Surrogate-model predictions

When S on the N site next to a Cr interstitial in wurtzite GaN is calculated with estimated HSE06 (remark: shallow levels aren't counted), the +4/+3 level, VBM-referenced is 0.09 eV.
We ran ML-predicted HSE06 on Ti substituting for Al and P on the Al sublattice on neighbouring sites in rhombohedral perovskite LaAlO3 (remark: shallow levels aren't counted) and found that its 0/-1 level, VBM-referenced is 5.22 eV.